Within ML-RPBE, the (130) surface of Y2Zn2Ge3 in Cmcm is found to have an adsorption energy of OH by RPBE of -1.20 eV.
CaGd2O4 in Fd-3m was studied in ML-DD-RSH-CAM with spin-orbit coupling, where its estimated band gap equals 6.86 eV.
Within ML-r2SCAN+rVV10, a pair of As_Li and Li_As antisite defects in monoclinic Li2As7Te12 in C2/m, no. 12 (charge: 0) is found to have an energy to exchange two nearby atoms of 0.17 eV.
Within ML-DFT (r2SCAN), tetragonal Na3Ta12W2C13(001) surface in P-42m, no. 111 is found to have a work function of 2.56 eV.
Within ML-r2SCAN+rVV10 with HSE06 band edges, P-4m2 CdZnTe2(100) [zincblende (110)] on I-42d CuGaSe2(101), fit 2 is found to have a valence offset (film less substrate) of 0.04 eV.
Within ML-DFT (r2SCAN), a-SiO2/a-HfO2 (oxide layer: 75% La + 25% Ag) (remark: a learned potential made the glass; this method failed a lab check; the HfO2 is largely crystalline) is found to have a threshold shift of -0.815 V.
Within ML-r2SCAN+rVV10 with HSE06 band edges, Fm-3m TaN(100) on Pnma CaSc2O4(001) (remark: this method failed a lab check) is found to have an electron barrier of 0.92 eV.
Within ML-DFT (r2SCAN), melt-quenched amorphous HfSiNbOx (Hf:Si:Nb = 80:13:7) (remark: a learned potential made the glass) is found to have a static dielectric constant of 16.8.
Within ML-DFT (r2SCAN), the point defect V_N^{0} in triclinic C13H23N3O3 in P1, no. 1 (nitrogen chemical potential at its upper limit) is found to have a formation energy of 2.24 eV.
Within ML-DFT (r2SCAN), MnTi4S8 in P63/mmc is found to have a shear modulus of 41.1 GPa.
orthorhombic Co4Ni3Pd in Amm2, no. 38 was studied in ML-DFT (r2SCAN), where its estimated band gap equals 0.00 eV.
monoclinic C14H14Cl2N4Pb in P2/c, no. 13 was studied in ML-r2SCAN+rVV10, where its formation energy equals -0.12 eV/atom.
SrCaAl4Ga4Se14 in Pmn21 was studied in ML-DFT (r2SCAN), where its hole mass equals 2.76 m_e.
Within ML-DFT (r2SCAN), amorphous Te73Y14Al13 oxynitride with 22% N (remark: a learned potential made the glass) is found to have an estimated gap with tail states of 2.13 eV.
The (010) surface of Na2Cu2Si2O7 in Ama2 was studied in ML-r2SCAN+U+rVV10, where its ionization potential equals 5.16 eV.
Within ML-DFT (r2SCAN), BeSiAsP in Cc is found to have a static dielectric constant of 10.3.
melt-quenched amorphous SiGeAlZrOx (Si:Ge:Al:Zr = 72:16:7:5) was studied in ML-DFT (r2SCAN) (remark: a learned potential made the glass), where its static dielectric constant equals 4.53.
LiAlS2 in Pna21 (at 300 K) was studied in ML-DFT (r2SCAN), where its isotopically pure lattice thermal conductivity equals 15.1 W/(m K).
Within ML-r2SCAN+rVV10, Na2MgI2Cl2 in I4/mmm is found to have a hole mass of 1.75 m_e.
LaInO3(100) covered by NiAl(110) was studied in ML-r2SCAN+rVV10 (remark: this method failed a lab check), where its work of separation equals 1.80 J/m².
melt-quenched amorphous ZnMgGaAlOx (Zn:Mg:Ga:Al = 37:31:24:8) was studied in ML-r2SCAN+rVV10 (remark: a learned potential made the glass), where its Young's modulus equals 105 GPa.
SrHf0.75Ti0.25O3/PbSnO3, coherently strained to (001)-oriented Sr0.5Pb0.5TiO3 was studied in an ML model of a dielectric-dependent hybrid + SOC (remark: this method failed a lab check), where its electron barrier from the first layer into the second equals -0.92 eV.
Within ML-DFT (r2SCAN), orthorhombic Lu3BS6 in Cmc2_1, no. 36 is found to have a mean lattice thermal conductivity with one isotope of each element at 300 K by the Boltzmann equation in r2SCAN of 2.94 W/(m K).
Within ML-r2SCAN+rVV10, monoclinic NaInAg2Br8 in Cm, no. 8 (evaluated at temperature T = 300 K) is found to have an isotopically pure lattice thermal conductivity of 0.45 W/(m K).